Ti2RhAu (I4/mmm) | ML-r²SCAN | plasma frequency: 4.56 eV